Within ML-r2SCAN, Fe3Pt7 [P4/mmm] is found to have an average linear thermal expansivity at room temperature of 10 ppm/K.

MgPt₇ [Fm3̄m, no. 225] was studied in ML-r2SCAN, quasi-harmonic to first order, where its direction-averaged linear expansion coefficient αL(300 K) computed with the r2SCAN functional equals 10 ppm/K.